Calculated results with some random noise added

Crystal, Space group, Case, Theory, Remark, Result
monoclinic hafnium oxide, -, pair made of Y incorporated on the Hf sublattice and N incorporated on the O sublattice, approximate HSE06, the host may rearrange around N_O–Y_Hf(+5); N_O–Y_Hf(+5) may not be converged, transition level ε(+5/+4) measured from the VBM 0.4 eV
corundum (alumina), -, pair made of an O self-interstitial and Ga incorporated on the Al sublattice, approximate HSE06, -, transition level ε(0/-2) measured from the VBM 4.25 eV
wurtzite zinc oxide, #186, pair made of a Zn vacancy and Mg incorporated on the Zn sublattice, approximate HSE06, -, transition level ε(-1/-2) measured from the VBM 1.21 eV
HfZrO4, Pc, "W on Hf's site, an ordered alloy", approximate HSE06, some electrons of W_Hf(-3) may be the host's own; some electrons of W_Hf(-4) may be the host's own, transition level ε(-3/-4) measured from the VBM 5.71 eV